Machine-learning estimates, not calculations

With surrogate r2SCAN+rVV10, we obtain for Cmcm SrSn(111) on P4/mmm CoPt(001) a W_sep of 2.81 J/m².